Machine-learning estimates, not calculations

crystal  symmetry  system  theory  remark  +1/0 level, VBM-referenced [eV]
4H-SiC  P63mc  S replacing a C atom paired with S substituting for C  ML-predicted HSE06  shallow levels aren't counted  2.82